* Sr₆N₃HBr₂ [P3̄m1, no. 164]: ML-HSE06 hybrid DFT ε∞ 4.47
* AgIO4 [I41/a]: ML-HSE06 hybrid DFT ε∞ 3.97
* Mn₂Sr₂ClF₁₇ [P1, no. 1]: ML-HSE06 hybrid DFT ε∞ 2.56
* LiSbS₂ [R3̄m, no. 166]: ML-r2SCAN meta-GGA ε∞ 10.2
* PbNi2F9 [P321]: ML-HSE06 hybrid DFT ε∞ 3.55
* VCr₂ScO₆ [R3̄m, no. 166]: ML-HSE06 hybrid DFT ε∞ 4.91
* Nb₆LuCl₁₈ [R3̄, no. 148]: ML-HSE06 hybrid DFT ε∞ 4.89
* Gd₂IF₅ [P4/mbm, no. 127]: ML-r2SCAN meta-GGA high-frequency dielectric constant ε∞ (r2SCAN) 3.20
* PdNiMn₃O₉ [P2₁/c, no. 14]: ML-HSE06, on the structure from r2SCAN+U optical dielectric constant ε∞ calculated with HSE06 7.93
* AgSb2O6 [C2/m]: ML-HSE06 hybrid DFT ε∞ 5.20
* LiC₅H₃P₄Fe₂·H₂P [P1, no. 1]: ML-HSE06 hybrid DFT ε∞ 6.06
* InBi₃S₆ [R3m, no. 160]: ML-r2SCAN and r2SCAN+rVV10 ε∞ 10.6
* Rb₂SiO₃ [P2₁/c, no. 14]: ML-r2SCAN meta-GGA high-frequency dielectric constant ε∞ (r2SCAN) 2.47
* SnCoBi₂O₆ [R3, no. 146]: ML-r2SCAN+U and HSE06 ε∞ 5.33
* MnIn2Fe6Po2O15 [P-1]: ML-HSE06 hybrid DFT ε∞ 5.24
* SrCl₂ [Pnnm, no. 58]: ML-r2SCANh ε∞ 2.56
* Lu₂SeO₆ [P2/c, no. 13]: ML-r2SCAN meta-GGA ε∞ 4.19
* CaTeO₄ [I4₁/a, no. 88]: ML-r2SCAN0 ε∞ 3.12
* Y₄Ba₂S₃O₉ [P2₁/m, no. 11]: ML-r2SCANh ε∞ 3.95
* AgRbGeF₆ [P312, no. 149]: ML-HSE06 hybrid DFT ε∞ 1.93
* BaCl₂O₆ [Cc, no. 9]: ML-r2SCAN meta-GGA high-frequency dielectric constant ε∞ (r2SCAN) 2.62
* In₄Tl₂Li₃Cs₄F₂₁ [R3̄m, no. 166]: ML-r2SCAN meta-GGA high-frequency dielectric constant ε∞ (r2SCAN) 2.42
* WK₅O₄N [Cmcm, no. 63]: ML-HSE06 hybrid DFT ε∞ 2.80
* Ge₂VO₅ [C2/c, no. 15]: ML-r2SCAN+U and PBEsol+U ε∞ 4.78